Predictions of a model fitted to DFT for known or invented materials (not calculations).

Compound & Symmetry & System & Functional & Remark & Result \\
\hline
tetragonal Cu2ZnGeS4 & I-4, No. 82 & F incorporated on the S sublattice, under the most favorable growth conditions for the defect & ML-r2SCAN with HSE06 band edges & further charges may be stable & defect formation energy at the valence band maximum (q = 0) 1.7 eV \\
trigonal Pt8Mn & P-3, No. 147 & - & ML-r2SCAN & - & imaginary part of the interband dielectric function at 5 eV 5.3 \\